Output of a DFT surrogate for known or invented materials (not first-principles results).

Calculations on monoclinic Sc6NbAl3 (P2_1/m, #11) with ML-r²SCAN yield a N(EF) of 0.71 per eV per atom.